Machine-learning estimates, not calculations

| Formula | Functional | Remark | Work of separation W_sep [J/m^2] |
|---|---|---|---|
| Ta2GaC (0001) on top of Co2MnSi (111) | surrogate r²SCAN+rVV10 | - | 5 |
| Ru (10-10) on top of Sr3SnO (110) | surrogate r²SCAN+rVV10 | - | 2 |
| Cmcm Pd3S(110) on Fm-3m NiSi2(110) | surrogate r²SCAN+rVV10 | - | 2.8 |
| BaNbO3 (100) on top of Sb2TeSe2 (0001) | surrogate r²SCAN+rVV10 | this method failed a lab check: work of separation | 0.9 |